At the ML-r2SCAN+rVV10 level, BaAsZn [Cmcm, no. 63] shows a ΔHf of -0.89 eV per atom. At the ML-r2SCAN level, Y2AgSi2 [C2/m, no. 12] shows a ΔHf of -0.70 eV per atom. At the ML-r2SCAN level, Y6Hf4Sc2P9 [P-4, no. 81] shows a ΔHf of -1.46 eV per atom. According to ML-r2SCAN+rVV10, YAl3C3 [P63/mmc] has a ΔHf of -0.48 eV per atom.